However they are worded, all statements below give machine-learned estimates of the named method's results, not calculations or measurements. Some random noise has been added.

In the case of the Zr_i defect held at a cluster of two Sb substituted next to a vacancy in Si (remark: all defects neutral), the binding energy of the added interstitial from surrogate HSE06 is about 2.54 eV.
Within the surrogate HSE06 approximation, the binding energy (positive if they attract) (between neutral defects) for Ba at the B position next to C at the N position in c-BN takes the value 1.7 eV.
If surrogate r2SCAN is used for a single gold interstitial at the buried interface of Y₀.₉Hf₀.₁O₁.₅₅-covered SiGe₃(001) (remark: an idealized interface; a learned potential made the glass), the resulting segregation energy (best interface site versus semiconductor bulk, negative values favour pile-up) is about -2.3 eV.
The surrogate HSE06 functional places the overall binding energy for a cluster of one Zn and one Se substituted next to a vacancy in α-Ge (remark: all defects neutral) at 2.98 eV.
Evaluating the Eb (neutral pair from neutral constituents, positive = bound) for Au on Ca's site next to Bi on F's site in CaF2 (Fm-3m) with surrogate HSE06 gives 4.7 eV.
For β-gallia-structured Al₂O₃(100) covered first with a sheet density of 5.4e14 boron atoms per cm² and then with In(101) (remark: this method failed a lab check: a work of adhesion's change between two substrates), we find the surrogate r²SCAN+rVV10 relaxed interfacial work of separation to be 0.4 J m⁻².
The entry for a complex of nitrogen substituting for germanium and nickel substituting for germanium in zinc blende Si0.5Ge0.5 (ordered alloy) records the surrogate HSE06 binding energy E_b (energy released on pairing) for neutral defects as about 1.8 eV.
Property: pair binding energy for neutral pair from neutral constituents (isolated defects minus complex); system: a F–Mn defect pair (F_{Ge}–Mn_{i}) in zinc-blende Si0.5Ge0.5 (an ordered alloy); surrogate HSE06 value: about 2.3 eV.
Estimated interstitial trapping energy (energy before capture minus energy after, neutral charge states throughout) for vanadium at an interstitial site held at a vacancy whose nearest neighbours include four Zn in Si-I (surrogate HSE06): about 2.3 eV.
With surrogate HSE06, the pairing energy (energy cost of separating the pair) for neutral pair from neutral constituents for Pd on Si's site next to Y on Si's site in diamond cubic Si (Fd-3m) is 1.9 eV.
The surrogate r2SCAN result for the segregation energy per atom (most stable interface position minus a position inside the semiconductor) of molybdenum at an interstitial site at the interface of Si(111) with an overlayer of TiB₂ (AlB2 type) (remark: an idealized interface) is -2.35 eV.
Q: What is the surrogate r2SCAN relaxed work of separation (impurity left on the energetically preferred surface) for an overlayer of CoAl(110) on Hf-terminated HfB₂(0001) with oxygen at 8.2 atoms per nm² at the buried interface (remark: not checked against measurements)? A: 0.9 J m⁻².
Within surrogate r2SCAN, the segregation energy per dopant atom for substitutional tin on the Si site in the interfacial region of SiO₁.₂₂N₀.₅₂/SiGe(100) (remark: an idealized interface; a learned potential made the glass) comes to -0.55 eV.
For ZnO(101̄0) coated with Ir(111), with hydrogen at 4.0 atoms per nm² at the boundary (remark: not checked against measurements), the work of separation (relaxed separated slabs minus the joined interface, per unit area, with the impurity on its preferred side) at the surrogate r2SCAN level of theory is 1.38 J m⁻².
The binding energy (positive if they attract) (between neutral defects) obtained with surrogate HSE06 for the complex formed by the Hf interstitial and the Al interstitial in zinc-blende Si₀.₅Ge₀.₅ (alloy with ordered site occupancy) is about 0.8 eV.
For Na_{Si}-V_{Si} in Si-I, the association energy (neutral defects, > 0 is attractive) at the surrogate HSE06 level of theory is 2.74 eV.
